ML-r²SCAN gives MgTi₄C₃N₂ (R3̄m, #166) an intrinsic resistivity at 300 K of 19.8 uOhm cm. ML-r2SCAN+D3 predicts that a-Ge₂₃As₃₃Sb₄₄ (remark: a learned potential made the glass) has an energy of formation (E_form) of 0.02 eV atom⁻¹.